Surrogate-model predictions

At the ML-estimated r2SCAN+rVV10 level, Fm-3m ZrN(100) on F-43m ScPtSb(100) (remark: this method failed a lab check: work of separation) shows a work of separation of 1.88 J/m². According to ML-estimated r2SCAN+rVV10, Be(0001) bonded to LaGaO3(100) (orthorhombic perovskite structure) (remark: this method failed a lab check: a work of adhesion's change between two substrates) has a work of separation of 1.36 J/m². At the ML-estimated r2SCAN+rVV10 level, Im-3m Li(110) on R-3m Al4C3(0001) (remark: this method failed a lab check: work of separation) shows a work of separation of 1.03 J/m². According to ML-estimated r2SCAN+rVV10, I41md NbAs(001) on Fm-3m LuS(100) has a work of separation of 2.56 J/m². According to ML-estimated r2SCAN+rVV10, Pm-3m Cu3Au(100) on Fm-3m Cu(111) has a work of separation of 3.57 J/m². According to ML-estimated r2SCAN+rVV10, Ti(0001) on C(001) (diamond structure) (remark: this method failed its lab check) has a work of separation of 5.38 J/m². At the ML-estimated r2SCAN+rVV10 level, a B2 TbZn(111)/cubic ScSb(100) stack shows a work of separation of 1.77 J/m². At the ML-estimated r2SCAN+rVV10 level, a WC-type ZrTe(10-10)/cubic BP(110) stack (remark: this method failed a lab check: work of separation) shows a work of separation of 0.33 J/m².